Rough figures, taken from calculations and perturbed at random

crystal & space group & system & functional & remark & result \\
\hline
4H-silicon carbide & - & phosphorus substitutional on carbon adjacent to a fluorine substitutional on carbon & approximate HSE & F_C–P_C(+4) may not be converged & E(4+/2+) - E_VBM -0.25 eV \\
HfO₂ (hafnium dioxide) & Pca2₁, no. 29 & oxygen self-interstitial adjacent to an oxygen self-interstitial & approximate HSE & - & E(0/2-) - E_VBM 2.24 eV \\